{"compound": "crystalline Ag₃Ta on top of a-ZrO₂, with 7 O/nm² at the interface", "method": "ML-r²SCAN", "remark": "a learned potential made the glass; this method failed a lab check", "gate electrode EWF [eV]": 4.58}
{"compound": "Mo(110) on LaInO3(001) (orthorhombic perovskite structure)", "method": "ML-r²SCAN+rVV10 with HSE06 band edges", "Ec − EF at the interface [eV]": 0.83}
{"compound": "FeCd₂TlLiS₄", "space_group": "P3m1, trigonal", "system": "at T = 300 K", "method": "ML-r²SCAN", "lattice thermal conductivity κl in the absence of isotopic disorder [W/m-K]": 1.43}
{"compound": "Ag", "space_group": "I4̄3m, cubic", "system": "isolated In solute atom", "method": "ML-r²SCAN", "solution energy relative to the elemental solute [eV]": -0.31}
{"compound": "PtSn₂ on an InGaP₂(110) substrate", "method": "ML-r²SCAN", "interfacial energy [J/m^2]": 0.73}
{"compound": "Ga₂Hf₂N", "space_group": "P3, trigonal", "method": "ML-GGA-PBEsol", "bulk resistivity at room temperature [μΩ·cm]": 40.5}
{"compound": "Te₃₃Ge₂₄S₂₄Sb₁₉ glass", "method": "an ML model of a learned potential", "mass density (ρ) [g/cm3]": 4.87}
{"compound": "BiBe₂K₂As₃Se₃O₈", "space_group": "P2₁/c, monoclinic", "system": "(010) surface plane, from the bulk band edges", "method": "ML-HSE", "ionization potential (IP) [eV]": 5.71}
{"compound": "Nb₂AlO₆", "space_group": "P1̄, triclinic", "method": "ML-r²SCAN", "remark": "without LO-TO splitting", "highest optical phonon frequency at Γ [cm⁻¹]": 849}
{"compound": "Pb(111) on an YB-ended YB₂(112̄1) substrate", "method": "ML-r²SCAN+rVV10", "remark": "this method failed a lab check", "separation work [J/m^2]": 1.52}
{"compound": "Te5Sb4", "space_group": "I4/m", "method": "ML-r²SCAN", "αV/3 at 300 K [ppm/°C]": 18.7}
{"compound": "Se₈₀Ge₁₅Mg₅ glass", "method": "ML-r²SCAN+D3", "remark": "a learned potential made the glass", "formation energy per atom [eV atom⁻¹]": -0.13}